Machine-learning estimates for possibly hypothetical materials

## C₁₇H₁₆ClNO₂ in P1̄, triclinic
ML-HSE results
predicted band gap: 3.7 eV

## VPt₂Al₃ in P4/mmm, tetragonal
ML-r²SCAN results
predicted band gap: 0.0 eV

## amorphous Sb77Zr23 oxide
ML-r2SCAN+rVV10 results
remark: a learned potential made the glass
ΔE_f: -1.9 eV/atom

## amorphous In74Zn19Ge7 oxide
ML-r²SCAN results
remark: a learned potential made the glass
static dielectric constant ε_0: 15

## Fe₄CoMn in P4/mmm, tetragonal, (101) face
ML-r²SCAN results
γ_surf: 2.5 J m⁻²

## NaInTe2 in R-3m
ML-r2SCAN+rVV10 results
orientation-averaged linear expansion coefficient α(300 K): 23 ×10⁻⁶ K⁻¹

## a-Al₁₈.₆Ca₁₂.₁Zr₉.₇O₅₉.₅
ML-r2SCAN+rVV10 results
remark: a learned potential made the glass
density ρ: 3.6 g/cc

## Ra₂V₂O₅ in C2, monoclinic, (101) face
ML-r²SCAN results
ionization energy: 2.1 eV

## Nb₃Pd₂Ag in P4/mmm, tetragonal
ML-r²SCAN results
plasma energy ħω_p: 5.7 eV

## MoRu4Ga3 in I4/mmm
ML-r²SCAN results
orientation-averaged linear expansion coefficient α(300 K): 8 ×10⁻⁶ K⁻¹

## Rb₂CdP₂Se₄S₂ in P2₁/c, monoclinic
ML-r2SCAN+rVV10 results
modulus of elasticity in shear: 9 GPa

## Pnma PtSi(011) on Pnma Sn2S3(001)
ML-r2SCAN+rVV10 results
remark: this method failed a lab check
ideal work of separation: 0.8 J m⁻²

## TiTaS₂ in P6̄m2, hexagonal
ML-r²SCAN results
plasma energy ħω_p: 3.9 eV

## Ba₂ZrS₄(001) grown on Zn₃Mo₂O₉(101), coincidence cell 2
ML-r2SCAN+rVV10 with HSE06 band edges results
valence band discontinuity ΔE_v (positive if higher in Ba₂ZrS₄): 1.6 eV

## KO(010) grown on TiO₂(100) (P4₂/mnm)
ML-r2SCAN+rVV10 with HSE06 band edges results
valence band discontinuity ΔE_v (positive if higher in KO): 2.0 eV

## LiBiZnSe₃ in Cmcm, orthorhombic
ML-r2SCAN+rVV10 results
conduction-band effective mass: 0.3 m_0